- C₈H₃BrO₄Ca in P-1, #2: ML-r²SCAN+rVV10 formation energy -0.74 eV per atom